Output of a DFT surrogate (not calculations):

* RuAl(110) on TiO2-ended BaTiO3(001) (cubic perovskite structure): ML-r2SCAN+rVV10 with HSE06 band edges electron barrier 0.11 eV
* B impurity in Rh at T = 500 K: ML-r2SCAN meta-GGA free energy of segregation to grain boundaries -1.21 eV
* MgB<sub>2</sub>/SiGe(110) interface: ML-r2SCAN with HSE06 band edges (remark: this method failed a lab check) electron barrier 0.71 eV
* In2Ge2Se7 [C2/m], (110) surface: ML-RPBE adsorption energy of N by RPBE 1.93 eV
* amorphous SiO<sub>2</sub>/HfO<sub>2</sub> with a mixed-oxide dipole layer (50% Ca, 50% Tm, 3.6×10¹⁴ cations/cm²): ML-r2SCAN meta-GGA (remark: a learned potential made the glass; this method failed a lab check; the HfO2 is largely crystalline) threshold shift -0.597 V
* a-Hf<sub>0.48</sub>Sc<sub>0.2</sub>Si<sub>0.18</sub>Y<sub>0.14</sub>O<sub>1.83</sub>: ML-r2SCAN+rVV10 (remark: a learned potential made the glass) formation energy -3.64 eV/atom
* ThNa<sub>2</sub>S<sub>3</sub> [C2/m]: ML-r2SCAN+rVV10 hole mass 2.71 m_e
* Sr in Ti at 750 K: ML-r2SCAN meta-GGA free energy of segregation to grain boundaries -0.47 eV